Estimated by a model fitted to DFT

crystal & symmetry & case & method & remark & result \\
\hline
HfO2 & Pca21 & Lu on Hf's site next to Si on Hf's site & ML-HSE06 & shallow levels aren't counted & (0/-) acceptor level above the valence band 1.08 eV \\
bixbyite Sc$_{2}$O$_{3}$ & #206 & Ge$_{\mathrm{i}}$ migration, q=0 & estimated HSE06 & - & migration barrier 1.07 eV \\
quartz-type GeO$_{2}$ & - & oxygen antisite on the germanium site neighboring a substitutional titanium impurity at the germanium site (O$_{\mathrm{Ge}}$–Ti$_{\mathrm{Ge}}$) & estimated HSE06 & shallow levels aren't counted & (0/2-) transition level above the valence band 4.27 eV \\
diamond cubic Si & Fd-3m & interstitial Co next to interstitial Fe & ML-HSE06 & shallow levels aren't counted & (2+/+) double donor level above the valence band 0.27 eV \\
GaN & P63mc & Cr migration by the interstitial mechanism, wurtzite, charge +1 & surrogate r2SCAN & - & migration barrier 1.33 eV \\
BN & F-43m & Na on B's site next to Zr on B's site & ML-predicted HSE06 & - & association energy ((Na$_{\mathrm{B}}$–Zr$_{\mathrm{B}}$)$^{2-}$ from Na$_{\mathrm{B}}^{2-}$ + Zr$_{\mathrm{B}}^{0}$, positive if bound) 0.87 eV \\
zinc-blende GaAs & F-43m & Cl on As's site next to F on As's site & ML-estimated HSE06 & - & association energy (neutral defects, positive if bound) 1.32 eV \\
zinc-blende Si$_{0.5}$Ge$_{0.5}$ & - & substitutional cadmium impurity at the silicon site neighboring interstitial oxygen (Cd$_{\mathrm{Si}}$–O$_{\mathrm{i}}$), an ordered alloy & estimated HSE06 & shallow levels aren't counted & (-/2-) double acceptor level above the valence band 0.69 eV \\
monoclinic ZrO$_{2}$ & - & substitutional silicon impurity at the zirconium site neighboring interstitial manganese (Si$_{\mathrm{Zr}}$–Mn$_{\mathrm{i}}$) & ML-estimated HSE06 & shallow levels aren't counted & (2+/+) double donor level above the valence band 2.72 eV \\
4H-SiC & - & substitutional scandium impurity at the silicon site neighboring a substitutional tellurium impurity at the carbon site (Sc$_{\mathrm{Si}}$–Te$_{\mathrm{C}}$) & ML-HSE06 & - & association energy ((Sc$_{\mathrm{Si}}$–Te$_{\mathrm{C}}$)$^{+}$ from Sc$_{\mathrm{Si}}^{-}$ + Te$_{\mathrm{C}}^{2+}$, positive if bound) 1.41 eV \\
wurtzite ZnO & P63mc & F on O's site next to I on O's site & estimated HSE06 & - & association energy ((F$_{\mathrm{O}}$–I$_{\mathrm{O}}$)$^{2+}$ from F$_{\mathrm{O}}^{+}$ + I$_{\mathrm{O}}^{+}$, positive if bound) -0.28 eV \\
zinc-blende InP & F-43m & Zn on In's site next to interstitial Cr & ML-estimated HSE06 & - & association energy (Fermi energy at the conduction band edge, positive if bound) 0.33 eV \\
ZnSe & - & zinc-vacancy-assisted migration of zinc-site indium, q=-1 & ML-r2SCAN & - & migration barrier 1.58 eV \\
α-Al$_{2}$O$_{3}$ & - & substitutional fluorine impurity at the oxygen site neighboring interstitial copper (F$_{\mathrm{O}}$–Cu$_{\mathrm{i}}$) & ML-HSE06 & shallow levels aren't counted & (4+/3+) transition level below the conduction band 7.75 eV \\
diamond (C) & - & phosphorus on a lattice site neighboring interstitial lithium (P$_{\mathrm{C}}$–Li$_{\mathrm{i}}$) & ML-estimated HSE06 & shallow levels aren't counted & (2+/0) transition level below the conduction band 2.45 eV \\
β-Si$_{3}$N$_{4}$ & - & substitutional niobium impurity at the silicon site neighboring interstitial beryllium (Nb$_{\mathrm{Si}}$–Be$_{\mathrm{i}}$) & ML-HSE06 & shallow levels aren't counted & (+/0) donor level above the valence band 3.58 eV \\
MgO & Fm-3m & Fe on Mg's site next to Sc on Mg's site & ML-estimated HSE06 & shallow levels aren't counted & (2+/+) double donor level above the valence band 2.92 eV \\
Ge & - & palladium on a lattice site neighboring sulfur on a lattice site (Pd$_{\mathrm{Ge}}$–S$_{\mathrm{Ge}}$) & ML-estimated HSE06 & - & association energy ((Pd$_{\mathrm{Ge}}$–S$_{\mathrm{Ge}}$)$^{+}$ from Pd$_{\mathrm{Ge}}^{0}$ + S$_{\mathrm{Ge}}^{+}$, positive if bound) 1.29 eV \\
sinoite (Si$_{2}$N$_{2}$O) & - & substitutional molybdenum impurity at the silicon site neighboring a substitutional sulfur impurity at the nitrogen site (Mo$_{\mathrm{Si}}$–S$_{\mathrm{N}}$) & ML-HSE06 & - & association energy ((Mo$_{\mathrm{Si}}$–S$_{\mathrm{N}}$)$^{+}$ from Mo$_{\mathrm{Si}}^{0}$ + S$_{\mathrm{N}}^{+}$, positive if bound) 0.52 eV \\
AlN & - & substitutional arsenic impurity at the nitrogen site neighboring a substitutional titanium impurity at the aluminum site (As$_{\mathrm{N}}$–Ti$_{\mathrm{Al}}$) & ML-predicted HSE06 & shallow levels aren't counted & (0/-) acceptor level above the valence band 4.76 eV \\
zinc-blende AlAs & F-43m & Te on As's site next to Zn on Al's site & ML-predicted HSE06 & - & association energy (Fermi energy at the valence band edge, positive if bound) 0.58 eV \\
β-Ga2O3 & C2/m & Li on Ga's site next to interstitial O & ML-estimated HSE06 & shallow levels aren't counted & (2-/4-) transition level above the valence band 4.1 eV \\
bixbyite In$_{2}$O$_{3}$ & #206 & indium-vacancy-assisted migration of indium-site tantalum, q=-1 & ML-predicted HSE06 & - & migration barrier 3.28 eV \\
garnet Y$_{3}$Al$_{5}$O$_{12}$ & #230 & Sb$_{\mathrm{i}}$ migration, q=+5 & surrogate r2SCAN & - & migration barrier 1.96 eV \\